Neural-network predictions for known or invented materials (not first-principles results)

Calculations on Ba2AuIn3Sn4 [P-4m2] with ML-r²SCAN yield a plasma energy of 4.39 eV.